Estimates from a network trained on simulations for possibly hypothetical materials (not calculations):

BaY2Ni4Ga2 in C2/m by ML-r2SCAN => estimated band gap 0.00 eV
InxGa1−xAs (x = 0.5)/In0.75Al0.25As0.25P0.75 interface, coherently strained to (001)-oriented InP by ML-HSE06 + spin-orbit coupling (remark: this method failed a lab check) => hole barrier from the first layer into the second 0.41 eV